glassy Ta₁₇Y₉.₅Bi₄.₃Ge₂O₆₇.₂ / ML-r2SCAN+rVV10 (remark: a learned potential made the glass) / energy of formation ΔEf -3.05 eV atom⁻¹
glassy Si₂₆.₄B₄.₂Al₄.₂O₆₅.₃ / ML-r2SCAN+rVV10 (remark: a learned potential made the glass) / energy of formation ΔEf -2.93 eV atom⁻¹
glassy Al₁₆.₂Zr₁₃Ti₄Si₂.₉O₆₄ / ML-r2SCAN+rVV10 (remark: a learned potential made the glass) / energy of formation ΔEf -3.37 eV atom⁻¹
glassy Ge₃₀.₃Ti₃O₆₆.₇ / ML-r2SCAN+rVV10 (remark: a learned potential made the glass) / energy of formation ΔEf -1.84 eV atom⁻¹
melt-quenched amorphous iron-zirconium-phosphorus (73 at.% Fe, 7 at.% Zr and 20 at.% P) / ML-r2SCAN meta-GGA (remark: a learned potential made the glass) / energy of formation ΔEf -0.20 eV atom⁻¹
melt-quenched amorphous iron-cobalt-lead (82 at.% Fe, 13 at.% Co and 5 at.% Pb) / ML-r2SCAN meta-GGA (remark: a learned potential made the glass) / energy of formation ΔEf 0.14 eV atom⁻¹
glassy strontium-carbon-nitrogen-hydrogen (75 at.% Sr, 5 at.% C, 14 at.% N and 6 at.% H, 2.258 g/cm3) / ML-r2SCAN+rVV10 (remark: a learned potential made the glass) / energy of formation ΔEf -0.23 eV atom⁻¹
amorphous Hf60Fe33Si7 oxide / ML-r2SCAN+rVV10 (remark: a learned potential made the glass) / energy of formation ΔEf -3.23 eV atom⁻¹
melt-quenched amorphous iron-nickel-boron (76 at.% Fe, 4 at.% Ni and 20 at.% B) / ML-r2SCAN meta-GGA (remark: a learned potential made the glass) / energy of formation ΔEf 0.02 eV atom⁻¹
amorphous Ta6Se84Pb10 / ML-r2SCAN+rVV10 (remark: a learned potential made the glass) / energy of formation ΔEf -0.11 eV atom⁻¹
glassy Si₂₉Ca₇.₁La₅.₉O₂₆.₁N₃₁.₉ / ML-r2SCAN+rVV10 (remark: a learned potential made the glass) / energy of formation ΔEf -2.11 eV atom⁻¹
melt-quenched amorphous nickel-molybdenum-boron (49 at.% Ni, 24 at.% Mo and 27 at.% B) / ML-r2SCAN meta-GGA (remark: a learned potential made the glass) / energy of formation ΔEf -0.07 eV atom⁻¹
glassy Ta₂₄.₇Sc₃.₉Y₁.₅O₆₉.₉ / ML-r2SCAN+rVV10 (remark: a learned potential made the glass) / energy of formation ΔEf -3.16 eV atom⁻¹
glassy Si₂₀.₈Al₁₀B₇.₇O₄₈.₆N₁₂.₉ / ML-r2SCAN+rVV10 (remark: a learned potential made the glass) / energy of formation ΔEf -2.47 eV atom⁻¹
glassy Ca₅₅.₆Sr₃.₆O₄.₁N₃₆.₇ / ML-r2SCAN+rVV10 (remark: a learned potential made the glass) / energy of formation ΔEf -1.07 eV atom⁻¹
glassy Nb₂₉.₈O₆₁.₈N₈.₄ / ML-r2SCAN+rVV10 (remark: a learned potential made the glass) / energy of formation ΔEf -2.66 eV atom⁻¹
glassy germanium-arsenic-selenium-sulfur (9 at.% Ge, 33 at.% As, 54 at.% Se and 4 at.% S) / ML-r2SCAN+rVV10 (remark: a learned potential made the glass) / energy of formation ΔEf -0.08 eV atom⁻¹
glassy Zr₂₆.₁Lu₁₁.₇O₄₇.₃N₁₄.₉ / ML-r2SCAN+rVV10 (remark: a learned potential made the glass) / energy of formation ΔEf -3.20 eV atom⁻¹
glassy silicon-phosphorus-hydrogen (73 at.% Si, 5 at.% P and 22 at.% H, 2.339 g/cm3) / ML-r2SCAN+rVV10 (remark: a learned potential made the glass) / energy of formation ΔEf 0.24 eV atom⁻¹
glassy magnesium-boron (56 at.% Mg and 44 at.% B, 2.632 g/cm3) / ML-r2SCAN+rVV10 (remark: a learned potential made the glass) / energy of formation ΔEf 0.21 eV atom⁻¹
glassy tungsten-selenium-sulfur (32 at.% W, 53 at.% Se and 15 at.% S) / ML-r2SCAN+rVV10 (remark: a learned potential made the glass) / energy of formation ΔEf -0.52 eV atom⁻¹
melt-quenched amorphous iron-cobalt-aluminum-boron (69 at.% Fe, 8 at.% Co, 4 at.% Al and 19 at.% B) / ML-r2SCAN meta-GGA (remark: a learned potential made the glass) / energy of formation ΔEf 0.01 eV atom⁻¹
glassy In₃₄.₄Mg₇O₅₈.₆ / ML-r2SCAN+rVV10 (remark: a learned potential made the glass) / energy of formation ΔEf -1.93 eV atom⁻¹
glassy B:H (52 at.% B and 48 at.% H, 1.707 g/cm3) / ML-r2SCAN+rVV10 (remark: a learned potential made the glass) / energy of formation ΔEf 0.01 eV atom⁻¹
glassy gallium-silicon-arsenic-selenium (8 at.% Ga, 13 at.% Si, 19 at.% As and 60 at.% Se) / ML-r2SCAN+rVV10 (remark: a learned potential made the glass) / energy of formation ΔEf -0.27 eV atom⁻¹
amorphous Ti60Al35Ni5 oxynitride with 22% N / ML-r2SCAN+rVV10 (remark: a learned potential made the glass) / energy of formation ΔEf -2.80 eV atom⁻¹
glassy lutetium-germanium-antimony-selenium (33 at.% Lu, 13 at.% Ge, 22 at.% Sb and 32 at.% Se) / ML-r2SCAN+rVV10 (remark: a learned potential made the glass) / energy of formation ΔEf -0.99 eV atom⁻¹
glassy boron-carbon (14 at.% B and 86 at.% C, 3.311 g/cm3) / ML-r2SCAN+rVV10 (remark: a learned potential made the glass) / energy of formation ΔEf 0.57 eV atom⁻¹
glassy Hf₂₁.₄Sc₁₄.₃O₆₄.₃ / ML-r2SCAN+rVV10 (remark: a learned potential made the glass) / energy of formation ΔEf -3.77 eV atom⁻¹
amorphous In42Ge36Hf22 oxide / ML-r2SCAN+rVV10 (remark: a learned potential made the glass) / energy of formation ΔEf -2.21 eV atom⁻¹
amorphous Si80Al10Zr10 oxide / ML-r2SCAN+rVV10 (remark: a learned potential made the glass) / energy of formation ΔEf -3.04 eV atom⁻¹
amorphous B72Ta22La6 oxide / ML-r2SCAN+rVV10 (remark: a learned potential made the glass) / energy of formation ΔEf -2.71 eV atom⁻¹